(101)-oriented Cd1 Cs4 Hg3 Na4 Te4 surface in P4mm, No. 99
functional: ML-r2SCAN+rVV10
surface energy: 0.32 J/m²

Mo2 Sb1 Se2 in P21/m, No. 11
functional: ML-r2SCAN meta-GGA
shear modulus: 50 GPa

(210)-oriented Si4 Ti3 Zr2 surface in P41212, No. 92
functional: ML-r2SCAN meta-GGA
work function: 3.95 eV

amorphous Zr75B25 (2.442 g/cm3)
functional: ML-r2SCAN+rVV10
remark: a learned potential made the glass
Young's modulus: 106 GPa

Cs2SmBiSe4 in Fmmm
functional: ML-GW (G₀W₀@HSE06)
remark: 4f levels left out
estimated band gap: 2.51 eV

P-1 Nb2Se9(001) on Fm-3m Rb2Se(110)
functional: ML-r2SCAN+rVV10 with HSE06 band edges
valence offset (film less substrate): 0.00 eV

Ba1 Co1 Sn2 Y1 in P4/mmm, No. 123
functional: ML-r2SCAN meta-GGA
bulk modulus: 54 GPa

Na1 Sb1 Te2 in R-3m, No. 166
functional: ML-r2SCAN+rVV10, quasi-harmonic to first order
mean linear thermal expansion at 300 K by r2SCAN: 24.2 10⁻⁶/K

Cd5 S1 Se4 in R3m, No. 160, V_{Cd}^{×}, Cd-rich chemical potentials
functional: ML-r2SCAN+rVV10
formation energy: 3.60 eV

Br2 Co1 F10 Pb6 Po2 in P-1, No. 2
functional: ML-r2SCAN+rVV10 and HSE06
static dielectric constant: 26.4

IrSi/AlGaN2(10-10) Schottky contact
functional: ML-r2SCAN meta-GGA
interface energy: 1.72 J/m²

O3 Ra1 Zr1 in Pm-3m, No. 221, F_{O}, Δμ at the growth limit of lowest defect ΔHf
functional: ML-r2SCAN with HSE06 band edges
remark: further charges may be stable
formation energy with Fermi level in mid gap: -1.39 eV

Au(100)/ML HfS2 contact
functional: ML-r2SCAN+rVV10
unrelaxed work of separation: 0.63 J/m²

Zr2Mn3As in P63/mmc
functional: ML-r2SCAN meta-GGA
plasma frequency: 1.90 eV

GaAs/Al0.625Ga0.375As heterostructure (substrate: In0.47Al0.53As(110))
functional: ML-HSE06 with spin–orbit coupling
remark: this method failed a lab check
hole barrier from the first layer into the second: 0.34 eV

amorphous W77B6Ni17
functional: ML-r2SCAN meta-GGA
remark: a learned potential made the glass
density: 16.65 g/cm³

In0.0625Al0.9375N/In0.1875Al0.1875Ga0.625N on GaN(0001)
functional: ML-HSE06 with spin–orbit coupling
remark: this method failed a lab check
hole barrier from the first layer into the second: -0.61 eV

MgCd3O4 in P-43m, Cl on O's site
functional: ML-r2SCAN with HSE06 band edges
remark: further charges may be stable
transition level above valence band (+1/0): 1.79 eV

Cd(0001)/BaO(110)
functional: ML-r2SCAN+rVV10 with HSE06 band edges
electron barrier: 0.68 eV

B1 Sc1 in P-6m2, No. 187
functional: ML-r2SCAN meta-GGA
formation energy: -0.56 eV per atom

Ga(010)/Mo2C(110)
functional: ML-r2SCAN+rVV10
remark: this method failed a lab check
work of separation: 3.20 J/m²

Hf4 S5 Se15 Sm2 Yb6 in Pm, No. 6, V_{S}
functional: ML-r2SCAN with HSE06 band edges
remark: further charges may be stable; 4f levels left out
transition level above valence band (0/-1): 1.14 eV

As2 Cu1 O28 V2 W6 Zn1 in R3m, No. 160
functional: ML-HSE06 hybrid DFT
electronic permittivity: 4.12

As3 Li5 Mg1 Zn1 in P3m1, No. 156, Mg_{Li}
functional: ML-HSE06 hybrid DFT
remark: further charges may be stable
transition level above valence band (+1/0): 1.44 eV